Hf6CuSe11 in Im-3
functional: ML-r2SCAN
shear modulus μ: 33 GPa

barium indium molybdenum fluoride BaInMoF6 in P-3
functional: ML-r2SCAN+U
estimated energy band gap: 3.2 eV